Estimated by a model fitted to DFT

ML-r2SCAN+rVV10 gives cubic ThTe(100) on orthorhombic CaZrO3(001) (remark: this method failed a lab check: work of separation) a W_sep of 2.09 J m-2.
ML-r2SCAN+rVV10 gives tetragonal Ti4O5(101) on SiC(110) [F-43m] (remark: this method failed a lab check: work of separation) a W_sep of 3.85 J m-2.
ML-r2SCAN+rVV10 gives cubic ScAl3(100) on trigonal TiSe2(0001) a W_sep of 1.23 J m-2.
ML-r2SCAN+rVV10 gives P6/mmm AlB2(10-12) on Fm-3m ThSe(100) a W_sep of 2.4 J m-2.
ML-r2SCAN+rVV10 gives Fm-3m GeTe(100) on R-3m Cs2O(10-14) a W_sep of 0.45 J m-2.
ML-r2SCAN+rVV10 gives Fm-3m Pt(111) on P63/mmc Pr(0001) a W_sep of 4.5 J m-2.
ML-r2SCAN+rVV10 predicts that tetragonal MnPt(110) on hexagonal Nb3Se4(10-10) has a W_sep of 1.69 J m-2.
ML-r2SCAN+rVV10 gives hexagonal Mg(0001) on hexagonal YSi2(11-20) a W_sep of 1.24 J m-2.
ML-r2SCAN+rVV10 gives rhombohedral NiS(02-21) on tetragonal Si3Ge(112) [diamond structure (110)] (remark: this method failed a lab check: work of separation) a W_sep of 1.95 J m-2.
ML-r2SCAN+rVV10 predicts that tetragonal CuAl2(211) on GaSe(0001) [P-6m2] (remark: this method failed a lab check: work of separation) has a W_sep of 0.43 J m-2.
ML-r2SCAN+rVV10 gives P63/mmc Be(10-11) on Pm-3m Ti3AlN(100) a W_sep of 2.9 J m-2.
ML-r2SCAN+rVV10 gives tetragonal SrGa4(112) on cubic HoHg(110) a W_sep of 1.79 J m-2.